GaP(100) covered by Y5Ge3
functional: ML-r2SCAN meta-GGA
interface energy: -0.7 J/m²

ZnO(10-10) covered by MoNi3
functional: ML-r2SCAN meta-GGA
interface energy: 1.9 J/m²

LaZn on AlGaAs2(110)
functional: ML-r2SCAN meta-GGA
interface energy: -1.5 J/m²

In2AsP(110) covered by YZn
functional: ML-r2SCAN meta-GGA
interface energy: -1.5 J/m²

AlGaSb2(001) covered by V3Sn
functional: ML-r2SCAN meta-GGA
interface energy: 0.9 J/m²

AlGaN2(0001) covered by LaGe
functional: ML-r2SCAN meta-GGA
interface energy: 1.0 J/m²

Cd2SeTe(110) covered by ScGe
functional: ML-r2SCAN meta-GGA
interface energy: -0.4 J/m²

In2AsP(110) covered by Er3Si5
functional: ML-r2SCAN meta-GGA
interface energy: -0.1 J/m²

ZnTe(110) covered by NiSb2
functional: ML-r2SCAN meta-GGA
interface energy: 0.9 J/m²

Nb on AlAs(110)
functional: ML-r2SCAN meta-GGA
interface energy: 0.6 J/m²

ZnS(001) covered by Pt3Pb
functional: ML-r2SCAN meta-GGA
interface energy: 0.7 J/m²

Cr on CdTe(001)
functional: ML-r2SCAN meta-GGA
interface energy: 1.8 J/m²

GaP(110) covered by Zr5Pb3
functional: ML-r2SCAN meta-GGA
interface energy: -0.5 J/m²

Li on 6H-SiC(0001)
functional: ML-r2SCAN meta-GGA
interface energy: 1.2 J/m²

4H-SiC(0001) covered by MoNi4
functional: ML-r2SCAN meta-GGA
interface energy: 1.2 J/m²

AlN(10-10) covered by YPb3
functional: ML-r2SCAN meta-GGA
interface energy: 1.2 J/m²

AlN(0001) covered by YRh5
functional: ML-r2SCAN meta-GGA
interface energy: 1.1 J/m²

ZnO(000-1) covered by Pt3In
functional: ML-r2SCAN meta-GGA
interface energy: 1.0 J/m²

GaSb(100) covered by Zr3In
functional: ML-r2SCAN meta-GGA
interface energy: 0.0 J/m²

AlP(001) covered by Y5Sn3
functional: ML-r2SCAN meta-GGA
interface energy: -0.1 J/m²

Ga2AsP(110) covered by NbPd3
functional: ML-r2SCAN meta-GGA
interface energy: 0.6 J/m²

c-BN(001) covered by Lu
functional: ML-r2SCAN meta-GGA
interface energy: 0.5 J/m²

CdSe(0001) covered by ErS
functional: ML-r2SCAN meta-GGA
interface energy: -0.7 J/m²

Ga2AsP(001) covered by NiGa
functional: ML-r2SCAN meta-GGA
interface energy: 1.0 J/m²

Re2P on O-terminated diamond(001)
functional: ML-r2SCAN meta-GGA
interface energy: -0.9 J/m²

AlGaN2(10-10) covered by NiSb
functional: ML-r2SCAN meta-GGA
interface energy: 2.0 J/m²

V2AlC on H-terminated diamond(110)
functional: ML-r2SCAN meta-GGA
interface energy: 1.4 J/m²

Ge(111) covered by TaB2
functional: ML-r2SCAN meta-GGA
interface energy: 1.3 J/m²

ZnO(000-1) covered by V3Ge
functional: ML-r2SCAN meta-GGA
interface energy: -1.2 J/m²

Pt3In on Ge(111)
functional: ML-r2SCAN meta-GGA
interface energy: -0.3 J/m²

6H-SiC(000-1) covered by PdCoO2
functional: ML-r2SCAN meta-GGA
interface energy: -3.5 J/m²

ZnO(10-10) covered by Ba
functional: ML-r2SCAN meta-GGA
interface energy: -3.8 J/m²